Neural-network predictions for real and hypothetical materials:

At the ML-r²SCAN level, Ca3YbTl3In27Co6 (P6/mmm) shows a resistivity times mean free path along worst axis of 32.9 ×10⁻¹⁶ Ω m².
According to ML-r²SCAN, Zr10Al4Zn6Rh15 (No. 5) has a resistivity times mean free path along worst axis of 40.0 ×10⁻¹⁶ Ω m².
According to ML-r2SCAN+rVV10, Ca2Ta6Ga3Bi12 (No. 44) has a resistivity times mean free path along worst axis of 106 ×10⁻¹⁶ Ω m².
According to ML-r²SCAN, ZrFe12 (No. 139) has a resistivity times mean free path along worst axis of 16.6 ×10⁻¹⁶ Ω m².
At the ML-r²SCAN level, Pd6KAs2 (No. 189) shows a resistivity times mean free path along worst axis of 23.8 ×10⁻¹⁶ Ω m².
According to ML-r²SCAN, Hf3Ni4Bi8Pt5Rh10 (No. 71) has a resistivity times mean free path along worst axis of 37.3 ×10⁻¹⁶ Ω m².
According to ML-r²SCAN, ScSr2Co2 (No. 127) has a resistivity times mean free path along worst axis of 99 ×10⁻¹⁶ Ω m².
According to ML-r²SCAN, Y2AuSi (No. 38) has a resistivity times mean free path along worst axis of 60 ×10⁻¹⁶ Ω m².
At the ML-r²SCAN level, Pt3P (No. 63) shows a resistivity times mean free path along worst axis of 22.6 ×10⁻¹⁶ Ω m².
At the ML-r²SCAN level, ScAuAl (No. 44) shows a resistivity times mean free path along worst axis of 26.8 ×10⁻¹⁶ Ω m².
According to ML-r²SCAN, Ti2Ge3In (No. 12) has a resistivity times mean free path along worst axis of 40.3 ×10⁻¹⁶ Ω m².
According to ML-r2SCAN+rVV10, Hg3Bi4Sb4 (No. 156) has a resistivity times mean free path along worst axis of 61 ×10⁻¹⁶ Ω m².
According to ML-r²SCAN, Fe2Co3Mn (P-3m1) has a resistivity times mean free path along worst axis of 17.6 ×10⁻¹⁶ Ω m².
At the ML-r²SCAN level, VAs2Ir3Ru10 (Pbam) shows a resistivity times mean free path along worst axis of 26.1 ×10⁻¹⁶ Ω m².
At the ML-r²SCAN level, Ti2Pt3Ag (No. 47) shows a resistivity times mean free path along worst axis of 23.2 ×10⁻¹⁶ Ω m².
According to ML-r²SCAN, CaMn2GeC (No. 63) has a resistivity times mean free path along worst axis of 76 ×10⁻¹⁶ Ω m².